formula & functional & remark & unrelaxed interfacial separation energy per unit area [J/m^2] \\
\hline
crystalline NbZrN2 on amorphous Al2O3 & ML-DFT (r2SCAN) & a learned potential made the glass & 1.16 \\
largely disordered ZnIr–a-HfO2 interface, with 2 O/nm² at the interface & ML-DFT (r2SCAN) & a learned potential made the glass & 2.27 \\
crystalline V3Sc on amorphous ZrO2 with 4.5 O/nm² between them & ML-DFT (r2SCAN) & a learned potential made the glass & 4.01 \\
Ir3Fe on amorphous ZrO2 & ML-DFT (r2SCAN) & a learned potential made the glass & 2.05 \\
crystalline Cr3W–a-Al2O3 interface & ML-DFT (r2SCAN) & a learned potential made the glass & 2.78 \\
crystalline ScTaC2–a-SiO2 interface & ML-DFT (r2SCAN) & a learned potential made the glass & 1.24 \\
crystalline Hf3Mo–a-Al2O3 interface & ML-DFT (r2SCAN) & a learned potential made the glass & 3.99 \\
Pb3W–a-HfO2 interface & ML-DFT (r2SCAN) & a learned potential made the glass & 0.30 \\
crystalline Ti3AlN4–a-HfSiO4 interface, with 2 O/nm² at the interface & ML-DFT (r2SCAN) & a learned potential made the glass & 2.41 \\
BaY–a-HfO2 interface, with 7 O/nm² at the interface & ML-DFT (r2SCAN) & a learned potential made the glass & 3.09 \\
crystalline W3Ir on amorphous Al2O3 & ML-DFT (r2SCAN) & a learned potential made the glass & 2.58 \\
Mn3Mg–a-Al2O3 interface & ML-DFT (r2SCAN) & a learned potential made the glass & 1.67 \\
crystalline NbTi–a-HfO2 interface, with 4.5 O/nm² at the interface & ML-DFT (r2SCAN) & a learned potential made the glass & 3.41 \\
crystalline NbMoN2 on amorphous Al2O3 with 2 O/nm² between them & ML-DFT (r2SCAN) & a learned potential made the glass & 2.93 \\
Mo3Co on amorphous Al2O3 & ML-DFT (r2SCAN) & a learned potential made the glass & 2.27 \\
Lu3Cr–a-HfO2 interface, with 2 O/nm² at the interface & ML-DFT (r2SCAN) & a learned potential made the glass & 4.13 \\
Ta3Mo–a-Al2O3 interface & ML-DFT (r2SCAN) & a learned potential made the glass & 2.92 \\
crystalline IrIn on amorphous HfSiO4 & ML-DFT (r2SCAN) & a learned potential made the glass & 0.70 \\
crystalline TiN–a-HfO2 interface & ML-DFT (r2SCAN) & a learned potential made the glass & 1.80 \\
Os3Fe–a-Al2O3 interface & ML-DFT (r2SCAN) & a learned potential made the glass & 1.76 \\
InCa on amorphous ZrO2 & ML-DFT (r2SCAN) & a learned potential made the glass & 2.63 \\
Ag3Sr–a-Al2O3 interface, with 4.5 O/nm² at the interface & ML-DFT (r2SCAN) & a learned potential made the glass & 2.51 \\
Ta3Sb–a-SiO2 interface & ML-DFT (r2SCAN) & a learned potential made the glass & 0.45 \\
crystalline AlN–a-HfO2 interface, with 2 O/nm² at the interface & ML-DFT (r2SCAN) & a learned potential made the glass & 3.81 \\
BaLa–a-Al2O3 interface & ML-DFT (r2SCAN) & a learned potential made the glass & 2.50 \\
TaCu on amorphous ZrO2 & ML-DFT (r2SCAN) & a learned potential made the glass & 2.17 \\
Au3Cr on amorphous Al2O3 & ML-DFT (r2SCAN) & a learned potential made the glass & 0.99 \\
largely disordered LuZn–a-ZrO2 interface, with 4.5 O/nm² at the interface & ML-DFT (r2SCAN) & a learned potential made the glass & 4.56 \\
HfLa–a-Al2O3 interface, with 7 O/nm² at the interface & ML-DFT (r2SCAN) & a learned potential made the glass & 2.64 \\
crystalline RuAlN2–a-HfO2 interface & ML-DFT (r2SCAN) & a learned potential made the glass & 2.61 \\
crystalline W3Mo on amorphous ZrO2 with 7 O/nm² between them & ML-DFT (r2SCAN) & a learned potential made the glass & 2.96 \\
Au3Pt–a-SiO2 interface & ML-DFT (r2SCAN) & a learned potential made the glass & 0.11 \\